Surrogate-model predictions

formula  system  functional  result
4H-SiC  Cl-on-C substitution adjacent to In occupying one Si site  estimated HSE06  neutral binding energy 3.44 eV
argutite (GeO2)  Cu on Ge's site next to Sb on Ge's site  ML-HSE06  defect-pair binding energy for Cu_Ge(-3) + Sb_Ge(+1) → Cu_Ge–Sb_Ge(-2) 1.3 eV